Machine-learning estimates for materials that may not exist (not simulated directly).

ML-r2SCAN+rVV10 run on orthorhombic Nb2C (011)/orthorhombic YAlO3 (001) interface (remark: this method failed a lab check) finished: work of separation = 2.2 J m-2
ML-r2SCAN+rVV10 run on amorphous GeTeSe (atomic ratio Ge:Te:Se = 30:21:49) (remark: a learned potential made the glass) finished: material density = 4.5 g/cm^3
ML-r2SCAN meta-GGA run on Ti5C4O (R-3m), (0001) surface finished: hydrogen adsorption energy calculated with the r²SCAN functional = -1.1 eV
ML-r2SCAN+rVV10 run on rhombohedral LaCuO2(01-12) (R-3m) finished: IP = 4.3 eV
ML-r2SCAN meta-GGA run on tetragonal Sc4TiRh5 (P4/mmm), neutral point defect V(Ti), Ti-rich conditions finished: defect formation energy = 2.2 eV
ML-r2SCAN+rVV10 with HSE06 band edges run on monolayer PtSe2 on TaC(100) (remark: this method failed a lab check) finished: electron barrier height = 0.6 eV
ML-RPBE run on trigonal SrNb2O6 (strontium metaniobate) (P-31m), (0001) face finished: RPBE adsorption energy of OOH = 4.7 eV
ML-r2SCAN meta-GGA run on orthorhombic Sc12Ni5Ga (Immm) finished: bulk modulus K = 80 GPa
ML-r2SCAN+rVV10 run on B1 NdTe (100)/hexagonal Ru (0001) interface (remark: this method failed a lab check) finished: work of separation = 2.4 J m-2
an ML model of a dielectric-dependent hybrid + spin-orbit coupling run on Sr0.5Pb0.5ZrO3/BaTi0.25Ge0.75O3 (substrate: K0.5Na0.5Nb0.5Sb0.5O3(001)) (remark: this method failed a lab check) finished: valence-band offset (first layer minus the second layer) = 1.0 eV
ML-r2SCAN with HSE06 band edges run on RuB2 contact on GaN (10-10) (remark: this method failed a lab check) finished: electron barrier height = 0.6 eV
ML-r2SCAN+rVV10 run on HfC (110)–Sn (100) interface (remark: this method failed a lab check) finished: work of separation = 2.7 J m-2